Estimates from a network trained on simulations

## SrTa2Br6·5H2O [C2/c]
ML-DFT-HSE06 results
predicted E_g: 2.33 eV

## PH10C13SO2 [C2]
ML-DFT-HSE06 results
predicted E_g: 3.53 eV

## Zr₃NbP₈ [I4/mmm]
ML-DFT-HSE06 results
predicted E_g: 0.00 eV

## InGa31O48 [R3]
ML-DFT-HSE06 results
predicted E_g: 4.33 eV